Machine-learning estimates (not simulated directly).

When Cs$_2$MgCl$_4$ (space group I4/mmm, No. 139) is calculated with ML-r2SCAN+rVV10 and r2SCAN, the integrated intensity of the strongest infrared absorption band is 450 km/mol. We ran ML-r2SCAN+rVV10 and r2SCAN on BTeF (space group R3m, No. 160) and found that its integrated intensity of the strongest infrared absorption band is 1120 km/mol. We ran ML-r²SCAN on LaBMoO$_6$ (space group P312, No. 149) and found that its integrated intensity of the strongest infrared absorption band is 4339 km/mol. We ran ML-r²SCAN on La$_2$HfZr$_2$SeN$_6$ (space group C2/c, No. 15) and found that its integrated intensity of the strongest infrared absorption band is 4317 km/mol. We ran ML-r²SCAN on Ca2FeAsP (space group Cmc21) and found that its integrated intensity of the strongest infrared absorption band is 363 km/mol. When ZnGa$_4$O$_7$ (space group C2/c, No. 15) is calculated with ML-r²SCAN, the integrated intensity of the strongest infrared absorption band is 1078 km/mol. We ran ML-r²SCAN on Ca$_3$Sb$_2$ClO$_8$ (space group P$\bar{3}$m1, No. 164) and found that its integrated intensity of the strongest infrared absorption band is 2205 km/mol. When Cs2ZnBr4 (space group P21/c) is calculated with ML-r2SCAN+rVV10 and r2SCAN, the integrated intensity of the strongest infrared absorption band is 84 km/mol. We ran ML-r²SCAN on In$_6$UO$_{12}$ (space group R$\bar{3}$, No. 148) and found that its integrated intensity of the strongest infrared absorption band is 4429 km/mol. We ran ML-r²SCAN on Li$_4$OsH$_6$ (space group R$\bar{3}$c, No. 167) and found that its integrated intensity of the strongest infrared absorption band is 2638 km/mol. When H$_5$C$_4$NO (space group P3m1, No. 156) is calculated with ML-r2SCAN and HSE06, the integrated intensity of the strongest infrared absorption band is 1140 km/mol. When SrAl$_2$(V$_2$O$_7$)$_2$ (space group P$\bar{1}$, No. 2) is calculated with ML-r²SCAN, the integrated intensity of the strongest infrared absorption band is 3329 km/mol. We ran ML-r²SCAN on AgLi$_2$Sb (space group Fm$\bar{3}$m, No. 225) and found that its integrated intensity of the strongest infrared absorption band is 1526 km/mol. We ran ML-r²SCAN on Rb$_{15}$C$_3$S$_2$O$_{15}$F$_5$ (space group P$\bar{1}$, No. 2) and found that its integrated intensity of the strongest infrared absorption band is 2974 km/mol. We ran ML-r2SCAN+rVV10 and r2SCAN on YCrBi$_3$Cl$_4$O$_7$ (space group P$\bar{1}$, No. 2) and found that its integrated intensity of the strongest infrared absorption band is 2316 km/mol. When Gd$_2$W$_3$O$_{12}$ (space group Pbcn, No. 60) is calculated with ML-r2SCAN+U and HSE06, the integrated intensity of the strongest infrared absorption band is 3648 km/mol. When AgHgInSe$_3$ (space group Cm, No. 8) is calculated with ML-r2SCAN+rVV10 and r2SCAN, the integrated intensity of the strongest infrared absorption band is 215 km/mol. When AgCrSeO$_6$ (space group C2/c, No. 15) is calculated with ML-r2SCAN and HSE06, the integrated intensity of the strongest infrared absorption band is 1880 km/mol. We ran ML-r²SCAN on Mg$_3$AlZn$_2$Hg$_2$S$_8$ (space group I$\bar{4}$, No. 82) and found that its integrated intensity of the strongest infrared absorption band is 1204 km/mol. When Li$_2$GeO$_3$ (space group Cmc2$_1$, No. 36) is calculated with ML-r²SCAN, the integrated intensity of the strongest infrared absorption band is 489 km/mol. We ran ML-r2SCAN+rVV10 and r2SCAN on La3BiS3 (space group R3c) and found that its integrated intensity of the strongest infrared absorption band is 1380 km/mol. When Sr2Mn2GeO8 (space group C2/m) is calculated with ML-r2SCAN+U and HSE06, the integrated intensity of the strongest infrared absorption band is 2297 km/mol. We ran ML-r²SCAN on Ca$_2$Mg$_2$AuP$_3$ (space group P6$_3$/mmc, No. 194) and found that its integrated intensity of the strongest infrared absorption band is 1843 km/mol. When SrAg$_2$TiSe$_3$O (space group P1, No. 1) is calculated with ML-r2SCAN+rVV10 and r2SCAN, the integrated intensity of the strongest infrared absorption band is 917 km/mol. We ran ML-r²SCAN on YAgOTe (space group P4/nmm, No. 129) and found that its integrated intensity of the strongest infrared absorption band is 1660 km/mol. When Ac$_5$La$_2$O$_{12}$ (space group P1, No. 1) is calculated with ML-r2SCAN+U and HSE06, the integrated intensity of the strongest infrared absorption band is 2141 km/mol. When Sr$_2$Ta$_2$O$_7$ (space group Cmcm, No. 63) is calculated with ML-r²SCAN, the integrated intensity of the strongest infrared absorption band is 2789 km/mol. We ran ML-r²SCAN on double perovskite La$_2$ZnTiO$_6$ and found that its integrated intensity of the strongest infrared absorption band is 1489 km/mol. We ran ML-r²SCAN on RbIO$_3$ (space group R3m, No. 160) and found that its integrated intensity of the strongest infrared absorption band is 1534 km/mol. When Ba$_5$CaS$_6$ (space group C2/m, No. 12) is calculated with ML-r2SCAN+rVV10 and r2SCAN, the integrated intensity of the strongest infrared absorption band is 1078 km/mol. When CrZrTaS$_6$ (space group P4$_2$nm, No. 102) is calculated with ML-r2SCAN+U and HSE06, the integrated intensity of the strongest infrared absorption band is 2089 km/mol. We ran ML-r²SCAN on Sr$_2$YScO$_3$F$_4$ (space group P3m1, No. 156) and found that its integrated intensity of the strongest infrared absorption band is 1825 km/mol.